Crystal	Space group	Theory	Result
LaKSe2	R-3m, no. 166	ML-r2SCAN+rVV10	estimated least direct gap with spin-orbit coupling 2.81 eV
K2Ca6O7	I4/m	ML-r2SCAN + spin-orbit coupling	r2SCAN gap with the coupling 3.87 eV
W3PtO7	P1, no. 1	ML-r2SCANh	net moment 0.001 μB/atom
ThLi3Ge2	P-3m1, no. 164	ML-r²SCAN	vibrational free energy (100 K) 36.1 meV/atom
Sr3H5Br	Cmcm	ML-r²SCAN	density 3.59 g/cm³
AlDyCO	R-3m, no. 166	ML-r2SCAN + spin-orbit coupling	valence spin splitting coefficient α 0.0000 eV Å
KNa11TaNb3O16	C2	ML-r²SCAN	net moment 0.000 μB/atom
AlP(110) (F-43m)/BeO(11-20) (P63mc) interface	-	ML-r2SCAN+rVV10	shortest distance across 1.87 Å
RuIrCoW	P3, no. 143	ML-r²SCAN	largest spin moment within a sphere 1.36 μB
GaBe2PO6	R3, no. 146	ML-r²SCAN	size of hydrostatic d 0.52 pC/N
Ca3Se2S	Immm	ML-r2SCAN shifted to the HSE06 gap	birefringence at long wavelengths 0.0012
Y9Pr5Ge3C2	Cccm, no. 66	ML-r²SCAN	elastic constant (C11) 107 GPa